Machine-learning estimates, not calculations

Task: estimate the ML-predicted HSE06 result for a Li atom occupying a Ga lattice site complexed with a La atom occupying a Ga lattice site in gallium mononitride (GaN) (remark: shallow levels aren't counted).
Answer: transition level below conduction band (0/-1) 2.3 eV

Q: What does estimated HSE06 give for a Ti atom occupying a Ga lattice site complexed with a Ba atom occupying a Ga lattice site in gallium monophosphide (GaP) (remark: shallow levels aren't counted)?
A: The transition level above valence band (0/-1) is 1.45 eV.

Task: estimate the ML-predicted r2SCAN result for diffusion of interstitial Au in rhombohedral lanthanum aluminium oxide in R3̄c (-1 charge state).
Answer: migration barrier 1.11 eV

Q: What does ML-predicted HSE06 give for Se on O's site next to interstitial H in rutile TiO2 in P42/mnm?
A: The binding energy (positive if they attract) (between neutral defects) is -0.02 eV.